Rough figures, taken from calculations and perturbed at random

[approximate DFT-HSE06] α-aluminium oxide in No. 167, nearest-neighbor Si_Al–Si_Al pair: E_bind (neutral defects, positive = bound) = 1.93 eV
[approximate DFT-HSE06] monoclinic hafnium dioxide in No. 14, nearest-neighbor N_O–Sr_Hf pair (remark: N_O–Sr_Hf(0) has rearranged away from the named sites; the host may rearrange around N_O–Sr_Hf(0); the host may rearrange around Sr_Hf(0)): E_bind (neutral defects, positive = bound) = 2.92 eV
[approximate DFT-HSE06] wurtzite AlN in P63mc, S on N's site next to interstitial N (remark: S_N–N_i(+4) has rearranged away from the named sites; S_N–N_i(+4) may not be converged; the host may rearrange around S_N–N_i(+2)): (+4/+2) charge transition level above the VBM = 1.04 eV
[approximate DFT-HSE06] monoclinic zirconium oxide in No. 14, nearest-neighbor Ge_Zr–V_O pair: (+2/0) charge transition level below the CBM = 1.72 eV
[approximate DFT-HSE06] 4H-SiC in P63mc, Ge on Si's site next to interstitial F: E_bind (Ge_Si^0 + F_i^+1 -> (Ge_Si–F_i)^+1, positive = bound) = 0.02 eV
[approximate DFT-HSE06] silicon, nearest-neighbor B_Si–P_Si pair: E_bind (Fermi energy at the conduction band edge, positive = bound) = 0.21 eV